# Estimates from a network trained on simulations (not calculations)

NiNb2Zr3 (space group P4/mmm, tetragonal) by ML-r2SCAN meta-GGA => cohesive energy with spin-orbit coupling 5.76 eV/atom